* Au₂Y₃ [P4/mbm]: ML-r²SCAN formation enthalpy -0.74 eV/atom
* Ba3Eu2Ir2O12 [Pn-3m]: ML-r²SCAN formation enthalpy -2.23 eV/atom
* Zn₆Ag₆Ca [Immm]: ML-r²SCAN plasma frequency 5.79 eV
* TiAu₃LiTe₄ [P4̄3m]: ML-r2SCAN+rVV10 average electron effective mass 2.20 m0
* TaRh4Pt4 [P1]: ML-r²SCAN plasma frequency 3.70 eV
* CdTe(110)/RbLaSe₂(0001): ML-r2SCAN+rVV10 (remark: this method failed a lab check) interface separation energy 0.15 J m-2
* SnIrS [P21/c], (111) surface, from the bulk band edges: ML-HSE06 ionization potential (IP) 4.91 eV
* C₃₈H₃₈O₄ [P1̄]: ML-r2SCANh (remark: without LO-TO splitting) highest phonon wavenumber at q = 0 (without LO–TO splitting) 3216 cm^-1
* rhombohedral Ga₂O₃(0001) with a NbSi₂(101̄0) overlayer: ML-r2SCAN+rVV10 with HSE06 band edges (remark: this method failed a lab check) n-SBH 0.70 eV
* ScP [P6₃/mmc]: ML-r2SCAN+rVV10 bulk modulus 103 GPa
* Fm-3m ScN(100) on Pmna PdP2O6(010): ML-r2SCAN+rVV10 with HSE06 band edges VBM of ScN relative to PdP₂O₆ 2.01 eV
* InAlOxNy glass (In:Al = 79:21, O:N = 72:28): ML-r2SCAN+rVV10 (remark: a learned potential made the glass) ρ 6.23 g/cc